# Learned estimates of DFT results for known or invented materials (not calculations)

[ML-r2SCAN] Pd [Fm-3m], dilute Fe solute: solution energy relative to the elemental solute = -0.81 eV
[ML-r2SCAN] Ni [Im-3m], dilute Sc solute: solution energy relative to the elemental solute = -0.88 eV